Estimates for ideal, clean interfaces

TiC(100)/Cu₃TaTe₄(100) interface
functional: surrogate r2SCAN+rVV10
remark: this method failed a lab check: work of separation
ideal work of separation (W_sep): 0.85 J/m²

F-43m InP(110) on Pnma ScAlO3(001)
functional: surrogate r2SCAN+rVV10
ideal work of separation (W_sep): 0.77 J/m²

W₂C(010)/TmMg(110) interface
functional: surrogate r2SCAN+rVV10
ideal work of separation (W_sep): 3.92 J/m²

Fe(110) on top of anti-CdI2-type Nb₂C(011̄2)
functional: surrogate r2SCAN+rVV10
remark: this method has passed no lab check, and failed one on pairs that react
separation work: 3.74 J/m²

P6/mmm YGa2(10-11) on Fm-3m BaF2(111)
functional: surrogate r2SCAN+rVV10
remark: this method failed a lab check: work of separation
ideal work of separation (W_sep): 0.77 J/m²

cubic ZrO₂(110)/BaPbO₃(121) interface
functional: surrogate r2SCAN+rVV10
ideal work of separation (W_sep): 2.04 J/m²

YPt₃(111)/trigonal GeO₂(101̄0) interface
functional: surrogate r2SCAN+rVV10
remark: this method failed a lab check: work of separation
ideal work of separation (W_sep): 2.94 J/m²

Cmcm Fe3Al2Si4(021) on Pm-3m Cu3Au(100)
functional: surrogate r2SCAN+rVV10
ideal work of separation (W_sep): 3.43 J/m²

Er(0001)/Sr₄P₂O(101) interface
functional: surrogate r2SCAN+rVV10
remark: this method failed a lab check: work of separation
ideal work of separation (W_sep): 1.3 J/m²

I4/mmm Y2BiO2(103) on Immm Nb3B4(001)
functional: surrogate r2SCAN+rVV10
ideal work of separation (W_sep): 2.44 J/m²

PtSi(011)/cubic LaAlO₃(110) interface
functional: surrogate r2SCAN+rVV10
remark: this method failed a lab check: work of separation
ideal work of separation (W_sep): 1.47 J/m²

CuInSe₂(110)/Zn₃P₂(100) interface
functional: surrogate r2SCAN+rVV10
ideal work of separation (W_sep): 1.24 J/m²

Au(100)/Y₃Ge₄(001) interface
functional: surrogate r2SCAN+rVV10
ideal work of separation (W_sep): 2.44 J/m²

SiO₂(001) [P4₁2₁2]/ZnAl₂S₄(100) interface
functional: surrogate r2SCAN+rVV10
ideal work of separation (W_sep): 2.43 J/m²

Pmc21 InGaN2(010) [wurtzite (10-10)] on Fm-3m LiBr(100)
functional: surrogate r2SCAN+rVV10
ideal work of separation (W_sep): 0.75 J/m²

K₃Sb(101̄0)/LaYO₃(110) interface
functional: surrogate r2SCAN+rVV10
ideal work of separation (W_sep): 0.75 J/m²

t-HfO₂(100)/SnS₂(0001) interface
functional: surrogate r2SCAN+rVV10
ideal work of separation (W_sep): 0.48 J/m²

Zn(0001)/InGaO₃(0001) interface
functional: surrogate r2SCAN+rVV10
remark: this method failed a lab check: work of separation
ideal work of separation (W_sep): 0.88 J/m²

Ta(100)/NdSe(100) interface
functional: surrogate r2SCAN+rVV10
ideal work of separation (W_sep): 2.01 J/m²

Pd₁₆S₇(110)/Nb₃Pt(110) interface
functional: surrogate r2SCAN+rVV10
ideal work of separation (W_sep): 4.55 J/m²

TbTe(100)/RuSb₂(010) interface
functional: surrogate r2SCAN+rVV10
remark: this method failed a lab check: work of separation
ideal work of separation (W_sep): 1.21 J/m²

C2/m Ni3Sn4(20-1) on Fm-3m Co2MnSi(110)
functional: surrogate r2SCAN+rVV10
ideal work of separation (W_sep): 2.71 J/m²

RhSi(100)/NaTlO₂(101̄4) interface
functional: surrogate r2SCAN+rVV10
remark: this method failed a lab check: work of separation
ideal work of separation (W_sep): 1.92 J/m²

BaPd(010)/ErMg(110) interface
functional: surrogate r2SCAN+rVV10
ideal work of separation (W_sep): 1.15 J/m²

B₁₃C₂(0001)/Pt(110) interface
functional: surrogate r2SCAN+rVV10
ideal work of separation (W_sep): 4.54 J/m²

P63/mmc Ti3AlC2(0001) on Fm-3m LiCl(100)
functional: surrogate r2SCAN+rVV10
remark: this method failed a lab check: work of separation
ideal work of separation (W_sep): 0.78 J/m²

Pm-3m TmTl(111) on I-43d Th3P4(110)
functional: surrogate r2SCAN+rVV10
remark: this method failed a lab check: work of separation
ideal work of separation (W_sep): 2.01 J/m²

BaBiO₃(010)/In₄Te₃(010) interface
functional: surrogate r2SCAN+rVV10
ideal work of separation (W_sep): 0.57 J/m²

Pm-3m Pd3Sn(100) on P4/mmm TiAlN2(001) [rock salt (100)]
functional: surrogate r2SCAN+rVV10
ideal work of separation (W_sep): 3.29 J/m²

Cmc21 MoP2(010) on R-3c TeO3(10-11)
functional: surrogate r2SCAN+rVV10
remark: this method failed a lab check: work of separation
ideal work of separation (W_sep): 3.09 J/m²

CuAl₂(101)/Ni₂Ge(100) interface
functional: surrogate r2SCAN+rVV10
ideal work of separation (W_sep): 2.81 J/m²

TaSi₂(0001)/Nb₃Pt(111) interface
functional: surrogate r2SCAN+rVV10
ideal work of separation (W_sep): 4.26 J/m²